At the ML-r²SCAN level, Pt3Pb on c-BN(001) shows an interface energy of 4.2 J/m². According to ML-r²SCAN, Ca3Au4Zn4 (Immm) has a predicted band gap of 0.0 eV. At the ML-r²SCAN+rVV10 level, a-(Ta₂O₅)₀.₉₀₃(Al₂O₃)₀.₀₃₉(ZrO₂)₀.₀₅₈ (remark: a learned potential made the glass) shows a density of 7.3 g/cm³. At the ML-r²SCAN level, amorphous Si62Sc38 oxynitride with 18% N (remark: a learned potential made the glass) shows a predicted gap with tail states of 3.4 eV. At the ML-r²SCAN level, Ag₃In₂(AsO₄)₃ (C2/c, no. 15) shows an energy of formation of -1.3 eV/atom. At the ML model of the study of adsorption in HSE06+D4 (starting from r²SCAN's structures) level, the Fe₂Pt₉In(100) surface (P4/mmm, no. 123) shows an adsorption energy of CO by HSE06+D4 of -2.0 eV. At the ML-r²SCAN+rVV10 with HSE06 band edges level, the ML α-In₂Se₃ (octahedral indium down)/iridium(111) interface (remark: this method failed a lab check) shows an electron barrier of -0.3 eV. According to ML-r²SCAN, amorphous Ti64Sn23Hf13 (remark: a learned potential made the glass) has a formation energy of -0.1 eV/atom. According to ML-r²SCAN, a-La₂₁Ge₄₉As₃₀ (at.%) (remark: a learned potential made the glass) has a static dielectric constant of 24. According to ML-r²SCAN, cobalt aluminide in contact with CdZnTe₂(001) has an interface energy of 1.3 J/m². According to ML-r²SCAN+rVV10, Ca2Y4As3H2 (I4/mmm) has a predicted band gap of 0.0 eV. According to ML-r²SCAN+rVV10, amorphous Si72Nb15La13 oxide (remark: a learned potential made the glass) has a Young's modulus of 61 GPa.